Estimates, from a fitted model

# ML-estimated static relative permittivity; ML-estimated thermal conductivity [W/(m K)]; ML-estimated temperature of fusion [K]
YSn3F9 | 13.8 1.02 720
Ge3O4 | 9.1 5.3 1000
KLiBNbO5 | 10.6 1.95 1400
TmCr0.9Ga0.1O3 | 18.0 3.58 2500
FeMoO3 | 16.4 5.6 1600
Sr2TaBiS6 | 45.2 0.62 1400
MnSi(GeO3)3 | 7.6 3.64 1500
SbNbS4 | 62 1.60 1100
GdCd4Fe3O10 | 21.4 3.15 1500
Pr3NdWO9 | 22.6 1.24 2200
Ca2KScB4O10 | 8.6 2.50 1500
LuRuO3 | 15.7 4.01 1900
Ca5I2Ta2O15 | 17.5 1.05 1700
KRh2ClO6 | 7.6 3.13 1000
Ba3Sr2Nb4O15 | 57 1.22 1800
TlC3F13 | 4.28 1.05 220